# Values estimated by a neural network for real and hypothetical materials (not first-principles results)

1. La₂Pd₄FeGe₃ [P-4m2, No. 115]: ML-r2SCAN plasma frequency ω_p 2.90 eV
2. amorphous Si38La36Y26 oxynitride with 23% N: ML-r2SCAN (remark: a learned potential made the glass) per-atom formation energy -2.99 eV atom⁻¹